Learned estimates of DFT results for possibly hypothetical materials (not simulated directly).

ML-r²SCAN run on Fe8Ba2Rb2Sb5Te2 (111) (F-43m) finished: specific surface energy = 0.4 J/m2
ML-r²SCAN run on InRhGd (10-11) (P-62m) finished: specific surface energy = 1.2 J/m2